Pnma NiGe(001) on Fm-3m SrS(100); ML-r2SCAN+rVV10 (remark: this method failed a lab check); work of separation: 0.8 J/m²
ZrTi2AgN [P4/mmm, no. 123]; ML-DFT-PBEsol; phonon-limited resistivity at 300 K: 39 μΩ cm
NbRh5Si [P4/mmm, no. 123]; ML-DFT-r2SCAN; shear modulus: 124 GPa
bcc Nb, germanium dissolved at low concentration; ML-DFT-r2SCAN; heat of solution from its element: -1.0 eV
W7MoSe16 (0001) [P-6m2, no. 187]; ML-r2SCAN+rVV10; ionization energy: 5.2 eV
LuScO3 [P6_3cm, no. 185]; ML-DFT-r2SCAN; electronic permittivity by r2SCAN: 4.1
Ta4Rh3 [P6/mmm], Ta and Rh on each other's sites, charge: 0; ML-DFT-r2SCAN; energy to exchange two nearby atoms: 1.0 eV
cubic InAs(100)/monoclinic NiWO4(120) junction, fit 2; ML-r2SCAN+rVV10 with HSE06 band edges; valence offset (film less substrate): 2.9 eV
stack with a mixed oxide of titanium (50%) and uranium (50%) between amorphous SiO2 and amorphous HfO2; ML-DFT-r2SCAN (remark: a learned potential made the glass; this method failed a lab check; the HfO2 is largely crystalline); threshold shift: -0.21 V
RhNbO4 [C2/m, no. 12], Si(Rh); ML-r2SCAN with HSE06 band edges (remark: further charges may be stable); transition level above valence band (+1/0): 2.2 eV
Ba3InSb3 [Cmce], (001) surface; ML-r2SCAN+rVV10; ionization energy: 3.3 eV
Pt(001) bonded to BeO(10−10); ML-r2SCAN+rVV10 with HSE06 band edges; electron barrier: 6.1 eV
KZn2(GaO3)Cl2 [R32, no. 155], V(Ga); ML-r2SCAN with HSE06 band edges (remark: further charges may be stable); transition level above valence band (0/-1): 2.1 eV
Ba3In2(PO4)4 [P21/c]; ML-DFT-HSE06; electronic permittivity: 2.8
I in Ag at 600 K; ML-DFT-r2SCAN; free energy of segregation to grain boundaries: -0.6 eV
Cs4ThZn2GeS8 [Cmc2_1, no. 36]; ML-r2SCAN+rVV10; hole mass: 2.3 m_e
amorphous Si65Mg35 oxynitride with 33% N; ML-DFT-r2SCAN (remark: a learned potential made the glass); formation energy: -2.3 eV/atom
Ge/Si0.75Ge0.21875Sn0.03125 interface, (001) orientation, at the in-plane lattice constant of Si; ML-HSE06 + SOC (remark: this method failed a lab check); hole barrier from the first layer into the second: 0.7 eV
Mg2SbBO6 [Pnma, no. 62], V(Sb), in the growth that favours it most; ML-r2SCAN with HSE06 band edges (remark: further charges may be stable); formation energy with Fermi level in mid gap: 7.7 eV
ZrSi2 (11-20) [P6/mmm, no. 191]; ML-r2SCAN+rVV10; work function: 4.2 eV
YPt5 [P6/mmm, no. 191]; ML-DFT-r2SCAN; plasma frequency: 5.3 eV
Cu2P33H24Cl8O9 [P1, no. 1]; ML-r2SCAN+rVV10; mean electron effective mass: 19 m_e
CsAs2Se3 [Pnma], Cl on Se's site; ML-r2SCAN+rVV10 with HSE06 band edges (remark: further charges may be stable); transition level above valence band (0/-1): 1.3 eV
Bi2GaAlO6 [P2_1/c, no. 14]; ML-DFT-HSE06; static dielectric constant: 70
Ag3TiCd2Si6 [C2/m, no. 12], V(Ti)×, Ti-rich; ML-DFT-r2SCAN; formation energy: 2.9 eV
Ti4Rb2Cu3 (001) [I4/mmm, no. 139]; ML-RPBE; adsorption energy of Cl by RPBE: -2.0 eV
Si3B22C4 [Cm, no. 8]; ML-DFT-r2SCAN (remark: without LO-TO splitting); highest zone-center phonon frequency: 1243 cm-1
Hf2(CN2)N2 [P-3m1], B on N's site; an ML model of the study of a defect (r2SCAN, against HSE06's band edges) (remark: further charges may be stable); defect's formation energy in mid-gap, under the growth that favours it: 5.8 eV
spinel Sc2CdSe4, V(Se)×, Se-rich; ML-r2SCAN+rVV10; formation energy: 3.1 eV
MgBi2B4O10 [P2_1/c, no. 14], Sc(Mg); ML-DD-RSH-CAM (remark: further charges may be stable); transition level above valence band (+1/0): 4.8 eV
Ca5Co2Sc2O12 [C2, no. 5]; ML-r2SCAN+U and HSE06; static dielectric constant: 14
amorphous B62Ni29H9 (2.889 g/cm3); ML-r2SCAN+rVV10 (remark: a learned potential made the glass); formation energy: 0.2 eV/atom